Predictions of a model fitted to DFT for possibly hypothetical materials (not calculations).

Task: estimate the ML-r2SCAN with HSE06 band edges result for Al on Ge's site in Ge3SiO8 (space group P3221) (remark: further charges may be stable).
Answer: transition level above valence band (0/-1) 2.22 eV

Q: What does ML-r2SCAN with HSE06's shift give for melt-quenched amorphous hafnium-antimony-tellurium (20 at.% Hf, 60 at.% Sb and 20 at.% Te) (remark: a learned potential made the glass; this method failed a lab check)?
A: The predicted Tauc gap is 0.77 eV.

Task: estimate the ML-HSE06 + spin-orbit coupling result for the In₀.₈₁₂₅Al₀.₁₂₅Ga₀.₀₆₂₅As/In₀.₅Al₀.₅As interface, (001) orientation, at the in-plane lattice constant of InP (remark: this method failed a lab check).
Answer: hole barrier from the first layer into the second 0.29 eV

Q: What does ML-r2SCAN+rVV10 give for the (131) Hf₃Sc₄Ge₅Se₂₈ surface (space group C2/m)?
A: The surface energy is 0.32 J/m².

Task: estimate the ML-HSE06 result for a missing oxygen atom in CaTb₂O₄ (space group Fd3̄m) (remark: further charges may be stable; 4f levels left out).
Answer: transition level above valence band (+1/0) 4.09 eV

Q: What does an ML model of a dielectric-dependent hybrid + spin-orbit coupling give for the LaAl₀.₅Sc₀.₅O₃/PbSnO₃ interface, (001) orientation, at the in-plane lattice constant of KNbO₃ (remark: this method failed a lab check)?
A: The hole barrier from the first layer into the second is -0.56 eV.

Q: What does ML-r2SCAN with HSE06 band edges give for the hydrogen interstitial in CaCN₂ (space group R3̄m) (at the allowed chemical potentials that minimize its formation energy) (remark: further charges may be stable)?
A: The formation energy with Fermi level in mid gap is 2.17 eV.

Q: What does ML-HSE06 + spin-orbit coupling give for the Si₀.₀₉₃₇₅Ge₀.₉₀₆₂₅/GaAs₀.₉₃₇₅Sb₀.₀₆₂₅ interface, (001) orientation, at the in-plane lattice constant of GaAs (remark: this method failed a lab check)?
A: The electron barrier from the first layer into the second is -0.06 eV.

Q: What does ML-r2SCAN+rVV10 give for ruthenium dissolved at low concentration in Bi (space group R3̄m)?
A: The heat of solution from its element is 2.42 eV.

Q: What does ML-r2SCAN give for Mg2Pt3Ge (space group R-3m)?
A: The predicted band gap is 0.00 eV.

Task: estimate the ML model of an optimally tuned hybrid with spin-orbit coupling result for Zn₆GaSiTe₄S₃ (space group C2/c).
Answer: predicted band gap 1.69 eV

Q: What does ML-r2SCAN give for Sc3RhPd2 (space group P4/mmm)?
A: The bulk modulus is 130 GPa.

Q: What does ML-r2SCAN give for TmAgSe₂ (space group P3m1) (temperature: 300)?
A: The mean lattice thermal conductivity with one isotope of each element at 300 K by the Boltzmann equation in r2SCAN is 0.83 W/(m K).

Q: What does ML-r2SCAN+rVV10 give for melt-quenched amorphous Si₀.₅₈Ge₀.₃₇Y₀.₀₅Ox (remark: a learned potential made the glass)?
A: The formation energy is -2.54 eV/atom.

Q: What does ML-r2SCAN give for Al₃O₂F₅ (space group Pnma)?
A: The static dielectric constant is 6.19.

Task: estimate the ML-r2SCAN+rVV10 result for melt-quenched amorphous zirconium aluminum oxynitride (Zr₀.₉₁Al₀.₀₉O₀.₉₅₇N₀.₆₆₅) (remark: a learned potential made the glass).
Answer: density 5.42 g/cm³

Q: What does ML-r2SCAN give for MoCo2Ge3 (space group Pmc21)?
A: The formation energy is -0.05 eV per atom.

Task: estimate the ML-r2SCAN result for a-Fe–Zr–Ni (73 at.% Fe, 21 at.% Zr and 6 at.% Ni) (remark: a learned potential made the glass; the modulus is about 15% above a fully relaxed glass's).
Answer: Young's modulus 119 GPa

Q: What does ML-r2SCAN+rVV10 give for Fe2Mn4WSe8 (space group P-42m)?
A: The formation energy is -0.56 eV per atom.

Q: What does ML-r2SCAN give for HfRu on an amorphous HfSiO₄ substrate, with 4.5 interfacial O atoms per nm² (remark: a learned potential made the glass; this method failed a lab check)?
A: The effective work function is 4.32 eV.

Task: estimate the ML-r2SCAN+U result for ZrTcGe₃W₃O₁₆ (space group Pm3̄m).
Answer: hole mass 2.76 m_e

Q: What does ML-r2SCAN give for Mg₂Rh₃Ag₂ (space group R3̄m)?
A: The predicted band gap is 0.00 eV.

Task: estimate the ML-r2SCAN result for melt-quenched amorphous Hf₀.₄₂Al₀.₃₁Ti₀.₂₇Ox (remark: a learned potential made the glass).
Answer: static dielectric constant 17.8

Task: estimate the ML-r2SCAN+rVV10 result for amorphous Zn52Ge48 oxide (remark: a learned potential made the glass).
Answer: density 4.91 g/cm³

Task: estimate the ML-r2SCAN result for Li3SF (space group Pm-3m) (remark: without LO-TO splitting).
Answer: highest zone-center phonon 390 cm⁻¹

Task: estimate the ML model of a dielectric-dependent hybrid + spin-orbit coupling result for AgNbO3/CaSn0.5Ge0.5O3 on LSAT(001) (remark: this method failed a lab check).
Answer: hole barrier from the first layer into the second 1.65 eV

Task: estimate the ML-HSE06 + spin-orbit coupling result for Hg0.5625Zn0.4375Se/Hg0.4375Mg0.5625S0.1875Se0.8125 on InP(110) (remark: this method failed a lab check).
Answer: electron barrier from the first layer into the second 0.51 eV

Task: estimate the ML-PBEsol result for La₂YMgN (space group P4/mmm).
Answer: phonon-limited resistivity at 300 K 65 μΩ cm

Task: estimate the ML-HSE06 result for Zn₃TeH₂S₃ (space group P1).
Answer: electronic permittivity 4.99

Q: What does ML-r2SCAN with HSE06's shift give for melt-quenched amorphous silver-silicon-selenium (50 at.% Ag, 30 at.% Si and 20 at.% Se) (remark: a learned potential made the glass; this method failed a lab check)?
A: The predicted Tauc gap is 1.03 eV.

Task: estimate the ML-r2SCAN result for the (112) PbBiHfO₄Cl surface (space group P2₁/c) (from the bulk band edges).
Answer: ionization energy 6.21 eV

Task: estimate the ML-r2SCAN result for the (101̄2) CdAl₂Si₂ surface (space group P3̄m1).
Answer: surface energy 0.65 J/m²